amorphous SiO₂-Ta₂O₅ (molar ratio 98.5:1.5) | ML-r²SCAN (remark: a learned potential made the glass) | formation energy per atom: -2.92 eV/atom
BaMg2WN4(101) in I-42m, No. 121 | ML-r²SCAN | IP: 2.66 eV
Mg3Ta/a-HfSiO4 | ML-r²SCAN (remark: a learned potential made the glass) | unrelaxed W_sep: 1.37 J/m2
NbBe/a-SiO2 | ML-r²SCAN (remark: a learned potential made the glass; this method failed a lab check) | effective work function of the metal on the dielectric: 3.97 eV